Estimated by a model fitted to DFT

{"compound": "Im-3m Ir3Ge7(100) on I4/mmm Ca4P2O(001)", "method": "ML-estimated r²SCAN+rVV10", "remark": "this method failed a lab check: work of separation", "work of interfacial separation [J/m2]": 1.36}
{"compound": "Pm-3m LaMg(111) on P63/mmc Zr(10-11)", "method": "ML-estimated r²SCAN+rVV10", "work of interfacial separation [J/m2]": 2.17}
{"compound": "Cmcm VB(010) on Im-3m Mo(110)", "method": "ML-estimated r²SCAN+rVV10", "work of interfacial separation [J/m2]": 6.05}
{"compound": "cubic RuSi(110)/cubic AgCl(100) stack", "method": "ML-estimated r²SCAN+rVV10", "work of interfacial separation [J/m2]": 1.22}
{"compound": "trigonal CaI2(0001)/orthorhombic Ag5SbS4(010) stack", "method": "ML-estimated r²SCAN+rVV10", "work of interfacial separation [J/m2]": 0.18}
{"compound": "C2/m BiSe2(100) on Pm-3m UO3(100)", "method": "ML-estimated r²SCAN+rVV10", "work of interfacial separation [J/m2]": 0.61}
{"compound": "Ca(001)/V2C(111) interface", "method": "ML-estimated r²SCAN+rVV10", "remark": "this method has passed no lab check, and failed one on pairs that react", "work of separation (WoS) [J/m2]": 2.09}
{"compound": "NaCl-type HoS(100)/tetragonal Zr3Te(110) stack", "method": "ML-estimated r²SCAN+rVV10", "work of interfacial separation [J/m2]": 2.07}
{"compound": "orthorhombic BiInO3(010)/cubic ZrOS(110) stack", "method": "ML-estimated r²SCAN+rVV10", "work of interfacial separation [J/m2]": 1.76}
{"compound": "CsCl-type PrHg(111)/tetragonal CuBSe2(103) stack", "method": "ML-estimated r²SCAN+rVV10", "remark": "this method failed a lab check: work of separation", "work of interfacial separation [J/m2]": 2.04}
{"compound": "Pm-3n V3Ge(110) on P63/mmc Mo2GaC(10-10)", "method": "ML-estimated r²SCAN+rVV10", "work of interfacial separation [J/m2]": 4.13}
{"compound": "D03 LaMg3(100)/rosiaite-type PbSb2O6(10-12) stack", "method": "ML-estimated r²SCAN+rVV10", "remark": "this method failed a lab check: work of separation", "work of interfacial separation [J/m2]": 3.77}
{"compound": "hexagonal Zn(0001)/cubic ZnSe2(100) stack", "method": "ML-estimated r²SCAN+rVV10", "remark": "this method failed a lab check: work of separation", "work of interfacial separation [J/m2]": 0.59}
{"compound": "cubic CaO(100)/chalcopyrite CuAlTe2(110) stack", "method": "ML-estimated r²SCAN+rVV10", "work of interfacial separation [J/m2]": 0.61}
{"compound": "Ru(0001)/MoN(10−11) interface", "method": "ML-estimated r²SCAN+rVV10", "remark": "this method has passed no lab check, and failed one on pairs that react", "work of separation (WoS) [J/m2]": 4.05}
{"compound": "hexagonal Tm(10-10)/fcc Pt(111) stack", "method": "ML-estimated r²SCAN+rVV10", "work of interfacial separation [J/m2]": 5.24}
{"compound": "TiN(001)/Si-terminated Mo3Si(110) interface", "method": "ML-estimated r²SCAN+rVV10", "remark": "this method has passed no lab check, and failed one on pairs that react", "work of separation (WoS) [J/m2]": 1.75}
{"compound": "hexagonal Co(0001)/grossite CaAl4O7(100) stack", "method": "ML-estimated r²SCAN+rVV10", "remark": "this method failed a lab check: work of separation", "work of interfacial separation [J/m2]": 0.78}
{"compound": "rhombohedral Ni3C(01-12)/orthorhombic V3B4(001) stack", "method": "ML-estimated r²SCAN+rVV10", "work of interfacial separation [J/m2]": 5.05}
{"compound": "Pnma LaScO3(100) on I-42d ZnSnP2(110)", "method": "ML-estimated r²SCAN+rVV10", "work of interfacial separation [J/m2]": 1.3}
{"compound": "orthorhombic PtSi(101)/kagome CoSn(10-10) stack", "method": "ML-estimated r²SCAN+rVV10", "work of interfacial separation [J/m2]": 2.97}
{"compound": "cubic LaRh2(100)/cubic LaMg(110) stack", "method": "ML-estimated r²SCAN+rVV10", "work of interfacial separation [J/m2]": 2.84}
{"compound": "hexagonal Co(10-11)/trirutile MgTa2O6(100) stack", "method": "ML-estimated r²SCAN+rVV10", "remark": "this method failed a lab check: work of separation", "work of interfacial separation [J/m2]": 1.28}
{"compound": "Fm-3m Th(100) on F-43m NbFeSb(110)", "method": "ML-estimated r²SCAN+rVV10", "remark": "this method failed a lab check: work of separation", "work of interfacial separation [J/m2]": 3.07}
{"compound": "P-31m BaSb2O6(11-20) on P42/mnm SnO2(101)", "method": "ML-estimated r²SCAN+rVV10", "work of interfacial separation [J/m2]": 1.63}
{"compound": "hexagonal ScB2(10-11)/trigonal Sb2Te(0001) stack", "method": "ML-estimated r²SCAN+rVV10", "work of interfacial separation [J/m2]": 1.09}
{"compound": "B1 NaI(110)/sulvanite-type Cu3VSe4(110) stack", "method": "ML-estimated r²SCAN+rVV10", "work of interfacial separation [J/m2]": 0.59}
{"compound": "hexagonal Zr5Al3C(0001)/tetragonal FePt(100) stack", "method": "ML-estimated r²SCAN+rVV10", "work of interfacial separation [J/m2]": 4.15}
{"compound": "Pm-3m Ti3InN(100) on P-4m2 InGaAs2(100) [zincblende (110)]", "method": "ML-estimated r²SCAN+rVV10", "remark": "this method failed a lab check: work of separation", "work of interfacial separation [J/m2]": 2.09}
{"compound": "L12 VRh3(110)/cubic ScSb(100) stack", "method": "ML-estimated r²SCAN+rVV10", "work of interfacial separation [J/m2]": 2.93}
{"compound": "orthorhombic LaRh(010)/cubic Yb(100) stack", "method": "ML-estimated r²SCAN+rVV10", "work of interfacial separation [J/m2]": 1.45}
{"compound": "orthorhombic Ti3B4(001)/cubic ZnSe(110) stack", "method": "ML-estimated r²SCAN+rVV10", "remark": "this method failed a lab check: work of separation", "work of interfacial separation [J/m2]": 1.62}